Estimates for ideal, clean interfaces

ML-predicted r2SCAN+rVV10 predicts that Pm-3m NiAl(110) on I4/m Ga2Te5(100) (remark: this method failed a lab check: work of separation) has a work of interfacial separation of 0.67 J m⁻². ML-predicted r2SCAN+rVV10 predicts that a NiSi(011) [Pnma]/Mo₃Ga(100) [Pm-3n] stack has a work of interfacial separation of 4.21 J m⁻². ML-predicted r2SCAN+rVV10 gives the Mg(0001)/CoSi(110) (FeSi type) interface (remark: this method has passed no lab check, and failed one on pairs that react) a work of separation (WoS) of 2.03 J m⁻². ML-predicted r2SCAN+rVV10 predicts that a ZrN(100) [Fm-3m]/SrCO₃(101) [Pnma] stack (remark: this method failed a lab check: work of separation) has a work of interfacial separation of 0.92 J m⁻². ML-predicted r2SCAN+rVV10 predicts that a PtTe₂(0001) [P-3m1]/LiOH(001) [P4/nmm] stack (remark: this method failed a lab check: work of separation) has a work of interfacial separation of 0.24 J m⁻². ML-predicted r2SCAN+rVV10 predicts that a PtGe₂(110) [Pnnm]/Na(100) [Im-3m] stack has a work of interfacial separation of 1.37 J m⁻². ML-predicted r2SCAN+rVV10 gives a LaMg(111) [Pm-3m]/HfO₂(111) [Fm-3m] stack (remark: this method failed a lab check: work of separation) a work of interfacial separation of 1.48 J m⁻². ML-predicted r2SCAN+rVV10 gives a Nb₃Se₄(10-10) [P6₃/m]/V₂AlC(0001) [P6₃/mmc] stack a work of interfacial separation of 2.35 J m⁻². ML-predicted r2SCAN+rVV10 gives a MgAl₂O₄(100) [Fd-3m]/CaS(100) [Fm-3m] stack a work of interfacial separation of 1.48 J m⁻². ML-predicted r2SCAN+rVV10 gives I41/amd TiO2(101) on C2/c YNbO4(010) a work of interfacial separation of 0.64 J m⁻². ML-predicted r2SCAN+rVV10 gives a Be(0001) [P6₃/mmc]/Sr(10-10) [P6₃/mmc] stack a work of interfacial separation of 1.88 J m⁻². ML-predicted r2SCAN+rVV10 gives a CdSnAs₂(100) [I-42d]/TlInTe₂(211) [I4/mcm] stack a work of interfacial separation of 0.5 J m⁻². ML-predicted r2SCAN+rVV10 gives Fm-3m Rh(100) on Pm-3m YPd3(100) a work of interfacial separation of 4.03 J m⁻². ML-predicted r2SCAN+rVV10 gives a PdGa(110) [P2₁3]/CaF₂(110) [Fm-3m] stack (remark: this method failed a lab check: work of separation) a work of interfacial separation of 0.62 J m⁻². ML-predicted r2SCAN+rVV10 predicts that a LiF(100) [Fm-3m]/Ag₂MoO₄(110) [Fd-3m] stack has a work of interfacial separation of 0.44 J m⁻². ML-predicted r2SCAN+rVV10 gives a FePt(101) [P4/mmm]/BaAl₂O₄(10-10) [P6₃22] stack (remark: this method failed a lab check: work of separation) a work of interfacial separation of 1.33 J m⁻². ML-predicted r2SCAN+rVV10 predicts that Fd-3m LaRu2(111) on P63/mmc Ti2GaN(0001) has a work of interfacial separation of 3.06 J m⁻². ML-predicted r2SCAN+rVV10 predicts that Im-3m Na(110) on P-3m1 Ta2C(0001) has a work of interfacial separation of 1.4 J m⁻². ML-predicted r2SCAN+rVV10 gives a W₂B(101) [I4/mcm]/BeO(11-20) [P6₃mc] stack (remark: this method failed a lab check: work of separation) a work of interfacial separation of 1.14 J m⁻². ML-predicted r2SCAN+rVV10 predicts that a MoP(0001) [P-6m2]/Cu₂GeTe₃(010) [Imm2] stack has a work of interfacial separation of 2.69 J m⁻². ML-predicted r2SCAN+rVV10 gives a GaP(100) [F-43m]/BaI₂(100) [Pnma] stack a work of interfacial separation of 0.76 J m⁻². ML-predicted r2SCAN+rVV10 gives Cmcm TiSi2(001) on Cmcm SrSn(010) a work of interfacial separation of 0.99 J m⁻². ML-predicted r2SCAN+rVV10 predicts that Pm-3n V3Si(100) on I4/mmm Ba2ZrO4(001) (remark: this method failed a lab check: work of separation) has a work of interfacial separation of 1.57 J m⁻². ML-predicted r2SCAN+rVV10 gives Pbam Ti9Se2(010) on Fm-3m Mg2Sn(110) (remark: this method failed a lab check: work of separation) a work of interfacial separation of 1.56 J m⁻².